Surrogate-model predictions for possibly hypothetical materials:

| Crystal | Symmetry | System | Functional | Remark | Result |
|---|---|---|---|---|---|
| CaCu2Bi2 | P4/nmm | (112) surface | ML-r2SCAN | - | adsorption energy of NH3 by r2SCAN -0.87 eV |
| Ca2CeWO6 | P21/c | - | ML-r2SCAN+U and HSE06 | - | static dielectric constant 25.7 |
| Cs$_2$MgGeO$_4$ | Pc | C$_{O}$ defect | ML-HSE06 | further charges may be stable | transition level above valence band (0/-1) 3.92 eV |
| a-La$_{28.1}$Al$_{16.5}$O$_{32.7}$N$_{22.7}$ | - | - | ML-r2SCAN+rVV10 | a learned potential made the glass | density 5.43 g/cm³ |